Estimates for ideal, clean interfaces

* NdHg(110)/fcc Co(100) stack: estimated r2SCAN+rVV10 work of separation 2.9 J/m^2
* LaCuO<sub>3</sub>(01-12)/Bi<sub>2</sub>GeO<sub>5</sub>(100) stack: estimated r2SCAN+rVV10 (remark: this method failed a lab check: work of separation) work of separation 2.3 J/m^2
* SrGeO<sub>3</sub>(11-1)/LiCl(100) stack: estimated r2SCAN+rVV10 work of separation 0.5 J/m^2
* V(100)/SrSn(111) stack: estimated r2SCAN+rVV10 work of separation 2 J/m^2
* Fm-3m TiC(100) on I4/mmm In(101): estimated r2SCAN+rVV10 work of separation 1.6 J/m^2
* R32 Ni3S2(10-11) on Cmcm Ta3N5(001): estimated r2SCAN+rVV10 (remark: this method failed a lab check: work of separation) work of separation 1.1 J/m^2
* GaAs(100)/OsP<sub>2</sub>(101) stack: estimated r2SCAN+rVV10 work of separation 2 J/m^2
* Cmcm Pd3S(001) on I4/mmm TaNi2(112): estimated r2SCAN+rVV10 work of separation 4.5 J/m^2